Surrogate-model predictions

Formula & Space group & System & Method & Remark & Transition level above valence band (-1/-3) [eV] \\
\hline
HfO₂ (hafnium(IV) oxide) & Pca2₁ & (As(Hf)–V(Hf)) defect complex & estimated DFT-HSE06 & shallow levels aren't counted & 1.76 \\